# Neural-network predictions for known or invented materials (not calculations)

| compound | space group | case | theory | remark | result |
|---|---|---|---|---|---|
| amorphous Hf52Ti39La9 oxide | - | - | ML-r2SCAN+rVV10 | a learned potential made the glass | per-atom formation energy -3.59 eV/atom |
| Mg (0001) [P63/mmc] on a Li2AgSb (100) [F-43m] substrate | - | - | ML-r2SCAN+rVV10 with HSE06 band edges | this method failed a lab check | electron Schottky barrier 0.94 eV |
| La2GeS | Cmcm | (110) surface plane | ML-r2SCAN | - | electron work function 2.39 eV |
| Sc5GeTe4 | R-3m | - | ML-r2SCAN | - | formation energy from the elements -1.27 eV/atom |
| AgUS3 | Pnma | - | ML-r2SCAN | - | hole effective mass 1.64 mₑ |
| Cu3VS4 | P-43m | Fe on Cu's site | ML-r2SCAN with HSE06 band edges | further charges may be stable | (0/−1) CTL above the VBM 1.72 eV |
| RbTlGaAlS4 | C2/c | (110) surface plane, from the bulk band edges | ML-HSE06 | - | ionization potential 5.22 eV |
| amorphous P64Sr20Ta16 | - | - | ML-r2SCAN | a learned potential made the glass; the modulus is about 15% above a fully relaxed glass's | Young's modulus 52.0 GPa |
| Y2O2(MoO4) | Ccce | - | ML-HSE06 | - | high-frequency dielectric constant ε∞ 3.80 |
| Sr3CaAs2N6 | Cmce | - | ML-DD-RSH-CAM | - | predicted band gap 3.94 eV |
| La4Ti3O12 (10-14) [R-3]/CaSnO3 (0001) [R-3] junction | - | - | ML-r2SCAN+rVV10 with HSE06 band edges | - | valence band offset of the film with respect to the substrate 0.96 eV |
| Li7Sc3Zn21Cu | Amm2 | - | ML-r2SCAN | - | formation energy from the elements -0.22 eV/atom |